Learned estimates of DFT results (not simulated directly).

Hf0.87Ge0.13Ox glass / ML-r2SCAN (remark: a learned potential made the glass) / ε(0): 17
Si0.43Al0.28La0.29O1.71 glass / ML-r2SCAN (remark: a learned potential made the glass) / ε(0): 11
amorphous Si80Li20 oxide / ML-r2SCAN (remark: a learned potential made the glass) / ε(0): 4.7
Ta0.12Ge0.5Se0.38 glass / ML-r2SCAN (remark: a learned potential made the glass) / ε(0): 21
amorphous Si23Te45S32 / ML-r2SCAN (remark: a learned potential made the glass) / ε(0): 11
amorphous Si49Li35Al16 oxide / ML-r2SCAN (remark: a learned potential made the glass) / ε(0): 5.9
silicon yttrium oxynitride glass (Y/(Si+Y) = 0.31, N/(N+O) = 0.62) / ML-r2SCAN (remark: a learned potential made the glass) / ε(0): 12
Sn0.03Ge0.1Se0.87 glass / ML-r2SCAN (remark: a learned potential made the glass) / ε(0): 9
amorphous Si29As21Se50 / ML-r2SCAN (remark: a learned potential made the glass) / ε(0): 7.3
Ga0.4In0.31Sn0.29Ox glass / ML-r2SCAN (remark: a learned potential made the glass) / ε(0): 14
As0.2P0.04Te0.76 glass / ML-r2SCAN (remark: a learned potential made the glass) / ε(0): 32
amorphous Pb11S57Se32 / ML-r2SCAN (remark: a learned potential made the glass) / ε(0): 10
Ge0.42Te0.44Se0.14 glass / ML-r2SCAN (remark: a learned potential made the glass) / ε(0): 25
Si0.16As0.05Te0.48S0.31 glass / ML-r2SCAN (remark: a learned potential made the glass) / ε(0): 15
amorphous Ta68La20Zr12 oxide / ML-r2SCAN (remark: a learned potential made the glass) / ε(0): 20
silicon lanthanum boron oxynitride glass (La/(Si+La+B) = 0.18, B/(Si+La+B) = 0.11, N/(N+O) = 0.48) / ML-r2SCAN (remark: a learned potential made the glass) / ε(0): 10